Machine-learning estimates for materials that may not exist.

According to ML-r2SCAN+rVV10, amorphous Si₁₇.₅Hf₁₃.₈Ga₂.₄O₆₆.₃ (remark: a learned potential made the glass) has a Young's modulus of 86 GPa. According to ML-r2SCAN+rVV10, amorphous W–Si–O–N (22.2 at.% W, 9.5 at.% Si, 34.2 at.% O and 34.2 at.% N) (remark: a learned potential made the glass) has a Young's modulus of 119 GPa. At the ML-r2SCAN+rVV10 level, amorphous Te₂₅.₆Zr₄.₁Bi₄.₄O₆₅.₉ (remark: a learned potential made the glass) shows a Young's modulus of 46.9 GPa. At the ML-r2SCAN+rVV10 level, amorphous Si₁₃.₅Al₁₃.₁Zr₈.₉O₆₄.₅ (remark: a learned potential made the glass) shows a Young's modulus of 101 GPa. According to ML-r2SCAN+rVV10, amorphous Si–La–Al–O–N (29 at.% Si, 6.8 at.% La, 4 at.% Al, 32.5 at.% O and 27.7 at.% N) (remark: a learned potential made the glass) has a Young's modulus of 131 GPa. At the ML-r2SCAN+rVV10 level, amorphous Ge19In6Ga9Te66 (remark: a learned potential made the glass) shows a Young's modulus of 23.6 GPa. According to ML-r2SCAN+rVV10, amorphous SiSbSe (atomic ratio Si:Sb:Se = 48:14:38) (remark: a learned potential made the glass) has a Young's modulus of 37.4 GPa. According to ML-r2SCAN+rVV10, amorphous BSe (atomic ratio B:Se = 2:98) (remark: a learned potential made the glass) has a Young's modulus of 11.5 GPa. According to ML-r2SCAN+rVV10, amorphous Si₁₆.₇Ge₁₁.₄P₃.₃Zn₂O₆₆.₆ (remark: a learned potential made the glass) has a Young's modulus of 56 GPa. At the ML-r2SCAN+rVV10 level, amorphous W–Nb–Y–O–N (20.4 at.% W, 5.3 at.% Nb, 2.2 at.% Y, 60.5 at.% O and 11.5 at.% N) (remark: a learned potential made the glass) shows a Young's modulus of 59 GPa. At the ML-r2SCAN+rVV10 level, amorphous Bi₂₂.₁Nb₈.₂Ti₅.₃O₆₄.₃ (remark: a learned potential made the glass) shows a Young's modulus of 59 GPa. At the ML-DFT-r2SCAN level, amorphous Ti67Zr33 (remark: a learned potential made the glass; the modulus is about 15% above a fully relaxed glass's) shows a Young's modulus of 75 GPa.